Compound & Symmetry & Case & Theory & Activation energy for migration [eV] \\
\hline
cubic SrCd7Se8 & No. 216 & migration of the Se interstitial, path: the easiest & ML-HSE06 on a learned potential's paths & 0.4 \\
Cs2PbHf2O6 & P21/c & Cs migration by the vacancy mechanism, charge: 2, path: the easiest & ML-HSE06 on a learned potential's paths & 0.7 \\
LiAlSi4O10 petalite & - & O vacancy hopping, ion charge: -2, path: the easiest & ML-HSE06 on a learned potential's paths & 1.1 \\
cubic Cs4VSe4 & No. 218 & vanadium vacancy hopping, ion charge: 2, path: the easiest & ML-HSE06 on a learned potential's paths & 1.4 \\
BaHf4O9 & Pmmn & Ba migration by the interstitial mechanism, charge: 2, path: the easiest & ML-HSE06 on a learned potential's paths & 3.1 \\
rhombohedral Rh2Ge3Se3 & No. 148 & Rh vacancy hopping, ion charge: 2, path: the easiest & ML-r2SCAN+rVV10 on a learned potential's paths & 2.2 \\
Na2ZnH2O & Cmc21 & H migration by the vacancy mechanism, charge: 2, path: the easiest & ML-HSE06 on a learned potential's paths & 0.5 \\
monoclinic Sr2PdZrS6 & No. 14 & Sr vacancy hopping, ion charge: 2, path: the easiest & ML-r2SCAN on a learned potential's paths & 1.8 \\
monoclinic LiY2AgTe4 & No. 4 & migration of the Y interstitial, ion charge: 1, path: the easiest & ML-r2SCAN+rVV10 on a learned potential's paths & 1.4 \\
orthorhombic RaTiO3 & No. 62 & O vacancy hopping, ion charge: -2, path: the easiest & ML-r2SCAN on a learned potential's paths & 0.4 \\
tetragonal CdIn2Sn & No. 123 & Cd vacancy hopping, path: the easiest & ML-r2SCAN+rVV10 on a learned potential's paths & 0.4 \\
monoclinic Pb2Ti3O8 & No. 12 & Pb vacancy hopping, ion charge: 2, path: the easiest & ML-HSE06 on a learned potential's paths & 1.0 \\
Mg3(FeO3)2 & Pnnm & Mg migration by the vacancy mechanism, charge: 2, path: the easiest & ML-r2SCAN+U on a learned potential's paths & 0.9 \\
GdNbO4 & I41/amd & Gd migration by the vacancy mechanism, charge: 3, path: the easiest & ML-r2SCAN on a learned potential's paths & 2.5 \\
Lu3YO6 & Ia-3 & O migration by the vacancy mechanism, charge: -2, path: the easiest & ML-r2SCAN on a learned potential's paths & 1.0 \\
monoclinic C10H22N2O & No. 15 & O vacancy hopping, ion charge: -2, path: the easiest & ML-r2SCAN on a learned potential's paths & 1.3 \\